ML-RPBE gives the (100) face of tetragonal CuSbS₄ (I4₁md) a DFT (RPBE) adsorption energy for Cl* of 0.38 eV.
ML-RPBE predicts that the (102) face of orthorhombic ZrAlSb₂ (Amm2) has a ΔE_ads(OH) at the RPBE level of -1.47 eV.
ML-RPBE predicts that the (111) face of cubic MgCu₃ (Pm3̄m) has a DFT (RPBE) adsorption energy for Cl* of -1.27 eV.
an ML model of the study of adsorption in HSE06 (starting from r2SCAN's structures) predicts that the (001) surface of SrCaZn2Pd2Pt4 (P1) has a CO adsorption energy (HSE06) of -1.91 eV.
ML-RPBE gives the (121) face of orthorhombic La₂CoC₄ (Ibam) a DFT (RPBE) adsorption energy for H* of -0.40 eV.
ML-RPBE predicts that the (011) face of orthorhombic scandium(II) oxide (ScO) (Pmmn) has a DFT (RPBE) adsorption energy for H* of -0.88 eV.
ML-RPBE gives the (100) face of cubic ZrSc₅Mn₃Al₄Fe₃ (F4̄3m) a ΔE_ads(OH) at the RPBE level of -1.98 eV.
an ML model of the study of adsorption in HSE06+D4 (starting from r2SCAN's structures) gives the (101̄1) face of hexagonal TbNi₃Ta₂ (P6/mmm) an O adsorption energy (HSE06+D4) of -2.78 eV.
ML-RPBE gives the (101̄0) face of hexagonal SrZn₂N₂ (P6₃/mmc) a DFT (RPBE) adsorption energy for O* of 0.72 eV.
ML-r2SCAN meta-GGA gives the (001) face of orthorhombic MgTb₂NiO₅ (Immm) a H₂O adsorption energy (r2SCAN) of -1.08 eV.
an ML model of the study of adsorption in HSE06 (starting from r2SCAN's structures) predicts that the (010) face of orthorhombic TiCoPt₂ (Pma2) has a DFT-HSE06 adsorption energy of atomic sulfur of -2.09 eV.
ML-RPBE gives the (012̄) face of triclinic Nd₈AlCr₇O₂₄ (P1̄) a ΔE_ads(CO) at the RPBE level of -0.81 eV.